Crystal	Space group	Theory	Modulus of rigidity [GPa]
FrKMn4Te2H2Se2	Pmmn	ML-r2SCAN+rVV10	11.5